These calculated values have been blurred a little, so none is exact

* BeO (beryllium oxide) [P6₃mc], indium diffusing interstitially, wurtzite, q = +3: approximate HSE06 (remark: In r2SCAN a form with the displaced host atom further from the guest, or the host further rearranged, lies up to 0.2 eV below the lowest compact form) migration energy in the (0 0 1) plane 2.79 eV
* Si [Fd-3m], Sn migration by the vacancy mechanism, diamond-cubic, on Si's site, paired with a vacancy of Si, charge 0: approximate HSE06 (remark: In r2SCAN, at the lowest form, the triplet lies only +0.04 eV from the closed shell before it relaxes, and it has a path only in the smaller cell) 3D migration barrier 1.73 eV
* Si₂N₂O (disilicon dinitride oxide) [Cmc2₁], antimony diffusing interstitially, orthorhombic, q = +1: approximate HSE06 energy barrier for migration along [0 0 1] 0.96 eV
* Ga₂O₃ (gallium oxide) [C2/m], oxygen-vacancy-assisted migration of oxygen-site nitrogen, β-phase, q = -1: approximate r2SCAN energy barrier for migration along [0 1 0] 4 eV
* SrTiO₃ (strontium titanate) [I4/mcm], gold diffusing interstitially, tetragonal, q = +3: approximate HSE06 (remark: r2SCAN's barrier changed by -0.31 eV from the smaller supercell to the larger, so it may not be converged in the cell's size) 3D migration barrier 2.49 eV
* Ag (silver) [Fm3̄m], silver-vacancy-assisted migration of silver-site zirconium, fcc: approximate r2SCAN 3D migration barrier 0.59 eV
* InGaZnO₄ (IGZO) [P2/m], manganese diffusing interstitially, ordered crystalline, q = +2, unpaired electrons: 5: approximate HSE06 (remark: In r2SCAN a form with the displaced host atom further from the guest, or the host further rearranged, lies up to 0.4 eV below the lowest compact form) energy barrier for migration along [0 1 0] 0.69 eV
* GaN (gallium nitride) [P6₃mc], gallium-vacancy-assisted migration of gallium-site tin, wurtzite, q = -2: approximate HSE06 migration energy in the (0 0 1) plane 2.73 eV